Values estimated by a neural network for materials that may not exist.

Within ML-DD-RSH-CAM, Mg replacing Sc (Mg_Sc) in ScAl₃C₃ (P6₃/mmc) (remark: further charges may be stable) is found to have a (0/−) level relative to the valence band maximum of 0.00 eV. Within ML-r2SCAN with HSE06 band edges, a native N interstitial (Nᵢ) in H₉Si₃N (P1̄) (remark: further charges may be stable) is found to have a (0/−) level relative to the valence band maximum of 3.15 eV. In replacing Cd (In_Cd) in Cd(HF)(AsF₆)₂ (P2₁/c) was studied in ML-r2SCAN with HSE06 band edges (remark: further charges may be stable), where its (0/−) level relative to the valence band maximum equals 5.89 eV. P replacing S (P_S) in Li₃BS₃ (Pnma) was studied in ML-HSE06 (remark: further charges may be stable), where its (0/−) level relative to the valence band maximum equals 2.10 eV. Al on Bi's site in Bi2Se2S (R3m) was studied in ML-r2SCAN+rVV10 with HSE06 band edges (remark: further charges may be stable), where its (0/−) level relative to the valence band maximum equals 1.40 eV. Mg replacing Ga (Mg_Ga) in CuGa₃As₂Se₂ (P4̄m2) was studied in ML-HSE06 (remark: further charges may be stable), where its (0/−) level relative to the valence band maximum equals 0.05 eV. Sn replacing Se (Sn_Se) in Cu₃Ga₃Te₄Se₂ (C2) was studied in ML-r2SCAN+rVV10 with HSE06 band edges (remark: further charges may be stable), where its (0/−) level relative to the valence band maximum equals 0.60 eV. Within ML-r2SCAN+rVV10 with HSE06 band edges, a missing Cs atom (V_Cs) in CsMg₄Sb₂As (P4/mmm) (remark: further charges may be stable) is found to have a (0/−) level relative to the valence band maximum of 0.05 eV. Within ML-HSE06, a missing H atom (V_H) in C₆H₆NNaO₃S (P2₁/c) (remark: further charges may be stable) is found to have a (0/−) level relative to the valence band maximum of 2.49 eV. A Cu-on-Hg antisite (Cu_Hg) in CuHg₂LuSe₄ (I4̄) was studied in ML-DD-RSH-CAM (remark: further charges may be stable), where its (0/−) level relative to the valence band maximum equals 0.63 eV. Within ML-r2SCAN with HSE06 band edges, O replacing P (O_P) in Ga₃AlP₄ (I4̄2m) (remark: further charges may be stable) is found to have a (0/−) level relative to the valence band maximum of 1.57 eV. Within ML-HSE06, a missing Al atom (V_Al) in MnAl₂Se₃S (P1) (remark: further charges may be stable) is found to have a (0/−) level relative to the valence band maximum of 1.11 eV.